Surrogate-model predictions

Within ML-predicted hybrid DFT (HSE06), a zinc–beryllium defect pair (Zn_Al–Be_Al) in alpha-Al2O3 (remark: shallow levels aren't counted) is found to have a (2+/1+) defect level above the top of the valence band of 0.19 eV.